These calculated values have been blurred a little, so none is exact.

The E(impurity at interface) − E(impurity in bulk Ge) that approximate r2SCAN assigns to Tl in place of Ge or Si at the interface of Ge on Si(110) (0.8×10¹⁴ per cm²) is 0.02 eV.
Property: E(impurity at interface) − E(impurity in bulk Si); system: Zn substituting for Ge or Si at the Ge/Si(110) heterointerface (sheet concentration of 1.59×10¹⁴ atoms/cm²); approximate r2SCAN value: -0.86 eV.
Applied to Mg in place of Al, Ga or In at the interface of In0.5Al0.5As on In0.5Ga0.5As(001) (1.44×10¹⁴ per cm²), approximate HSE06 gives the E_seg (relative to bulk In₀.₅Al₀.₅As) as about -0.1 eV.
The predicted E_seg (relative to bulk Al₀.₂₅Ga₀.₇₅N) for O incorporated on the N sublattice at the Al₀.₂₅Ga₀.₇₅N-on-GaN(0001) interface (sheet concentration of 0.95×10¹⁴ atoms/cm²), using approximate r2SCAN, is about 0.07 eV.
The E_seg (relative to bulk In₀.₂₅Ga₀.₇₅As) for Sn in place of Ga or In at the interface of In0.25Ga0.75As on GaAs(001) (1.56×10¹⁴ per cm²), according to approximate r2SCAN, is about 0.08 eV.
The value we adopt for the approximate r2SCAN E_seg (relative to bulk In₀.₅Ga₀.₅As) of S incorporated on the As sublattice at the In₀.₅Al₀.₅As-on-In₀.₅Ga₀.₅As(001) interface (sheet concentration of 1.44×10¹⁴ atoms/cm²) is 0.04 eV.
In approximate HSE06, the E_seg (relative to bulk AlN) associated with Sb incorporated on the N sublattice at the AlN-on-GaN(0001) interface (sheet concentration of 2.85×10¹⁴ atoms/cm²) is -1.8 eV.
The approximate r2SCAN data give the E(impurity at interface) − E(impurity in bulk Si) for Tl substituting for Ge or Si at the Ge/Si(110) heterointerface (sheet concentration of 1.59×10¹⁴ atoms/cm²) as -0.3 eV.
The predicted E_seg (relative to bulk In₀.₅Ga₀.₅As) for S in place of As or P at the interface of In0.5Ga0.5As on InP(001) (1.43×10¹⁴ per cm²), using approximate r2SCAN, is -0.03 eV.
Here the E(impurity at interface) − E(impurity in bulk Ge) for P in place of Ge at the interface of GaAs on Ge(001) (0.78×10¹⁴ per cm²) is given by approximate r2SCAN as about -0.28 eV.
